In Ta2NiC, ML-estimated bulk modulus is 280 GPa.

In EuRuGe3, ML-estimated bulk modulus is 90 GPa.

In LiIn3, ML-estimated bulk modulus is 51 GPa.

In La3Tm0.05In0.95, ML-estimated bulk modulus is 38 GPa.

In Ba2.5Sr0.5MoNbO8.5, ML-estimated bulk modulus is 76 GPa.

In LaNi3H9Se3O18, ML-estimated bulk modulus is 57 GPa.

In B0.8C0.2N0.67, ML-estimated bulk modulus is 280 GPa.